All results below come from a machine-learned surrogate that estimates what the named method would give; none is a calculation or measurement. Some random noise has been added.

The surrogate HSE binding energy (positive if they attract) (between neutral defects) for the F–W complex (F_i–W_Ca) in fluorite CaF2 is about 7.41 eV.
Going by surrogate HSE, the pair binding energy for neutral pair from neutral constituents (positive = bound) for a native Ti interstitial next to an Au interstitial defect in anatase titania (I41/amd, no. 141) should be 0.9 eV.
Method: surrogate HSE; property: E_b (positive = bound) for neutral defects; structure: a pair made of P incorporated on the O sublattice and an interstitial Ag atom in Cu2O (Pn-3m); value: about 2.2 eV.
At the surrogate HSE level, the complex binding energy (neutral pair from neutral constituents, > 0 is attractive) for a defect pair of the Au interstitial and an O monovacancy in HfO2 (Pca2_1) is 6.1 eV.
Within the surrogate HSE approximation, the E_bind (neutral pair from neutral constituents, positive means attraction) for a Pt interstitial defect paired with a W interstitial defect in fluorite CaF2 takes the value about 2.1 eV.
For C on O's site next to Ge on Al's site in α-Al2O3 (R-3c), the binding energy (positive = bound) for neutral defects expected from surrogate HSE is about 5.00 eV.
The E$_{bind}$ (neutral defects, energy released on pairing) that surrogate HSE assigns to a carbon-for-gallium substitution complexed with a fluorine-for-antimony substitution in gallium antimonide-I is about 0.8 eV.
With the surrogate HSE functional, the E_bind for neutral pair from neutral constituents (energy released on pairing) for a complex of interstitial F and interstitial Na (Fᵢ–Naᵢ) in zincblende carborundum works out to about 2.64 eV.
The surrogate HSE functional places the binding energy E_b (neutral pair from neutral constituents, isolated defects minus complex) for a complex of an As-for-Zn substitution and Hf at an interstitial site in cubic ZnSe at 2.7 eV.
Modelling the Zn-Cr pair (Zn_In–Cr_i) in cubic In2O3 with surrogate HSE, one finds that the binding energy (positive if they attract) (between neutral defects) is about 3.3 eV.
Surrogate HSE binding energy (neutral pair from neutral constituents, positive = bound) for a pair made of an Ag interstitial defect and a Hf interstitial defect (Ag$_{\mathrm{i}}$–Hf$_{\mathrm{i}}$) in B1 magnesium monoxide: 4.2 eV.
This section concerns Be on Ti's site next to Zn on Sr's site in tetragonal SrTiO3 (I4/mcm), whose binding energy (positive = bound) for neutral defects in surrogate HSE is about 1.0 eV.
For an Au–Zr defect pair (Au$_{i}$–Zr$_{i}$) in zircon (ZrSiO$_4$), surrogate HSE gives the binding energy of the complex (neutral pair from neutral constituents, energy cost of separating the pair) as about 2.3 eV.
